Predictions of a model fitted to DFT for real and hypothetical materials.

ML-r2SCAN gives orthorhombic Y8IrPd2 in Immm, No. 71 an interband ε2 at 1 eV of 29.0.
ML-r2SCAN gives trigonal Sc24TiAl6Ga5Rh in P-3m1, No. 164 an interband ε2 at 1 eV of 37.3.
ML-r2SCAN predicts that orthorhombic MnGa2Cu4Ru in Pnma, No. 62 has an interband ε2 at 1 eV of 37.7.
ML-r2SCAN gives orthorhombic BaAgZnZr2 in Pnnm, No. 58 an interband ε2 at 1 eV of 30.0.
ML-r2SCAN predicts that tetragonal Ti2MnBe2 in P4/mnc, No. 128 has an interband ε2 at 1 eV of 32.6.
ML-r2SCAN predicts that monoclinic MnV4Ga4Rh in C2/m, No. 12 has an interband ε2 at 1 eV of 35.0.
ML-r2SCAN predicts that orthorhombic ordered ZrGe0.5Si1.5 in C222_1, No. 20 has an interband ε2 at 1 eV of 22.1.
ML-r2SCAN+rVV10 predicts that tetragonal Er4Bi2Te in I-42d, No. 122 has an interband ε2 at 1 eV of 24.6.
ML-r2SCAN predicts that hexagonal Y2Mg2Ir3Pd2Rh2 in P6_3/mmc, No. 194 has an interband ε2 at 1 eV of 46.4.
ML-r2SCAN gives orthorhombic PtMg2La2 in Cmmm, No. 65 an interband ε2 at 1 eV of 35.4.
ML-r2SCAN predicts that triclinic In16Ir9Pd3 in P-1, No. 2 has an interband ε2 at 1 eV of 29.9.
ML-r2SCAN gives orthorhombic PtCuB in Fdd2, No. 43 an interband ε2 at 1 eV of 33.8.
ML-r2SCAN gives ORu3 in P4/m an interband ε2 at 1 eV of 57.
ML-r2SCAN gives orthorhombic La2Co5B4 in Fmmm, No. 69 an interband ε2 at 1 eV of 30.0.
ML-r2SCAN gives trigonal MgPdCr2Ga in P-31m, No. 162 an interband ε2 at 1 eV of 26.2.
ML-r2SCAN predicts that trigonal La8CoRh2Pd in P31m, No. 157 has an interband ε2 at 1 eV of 35.6.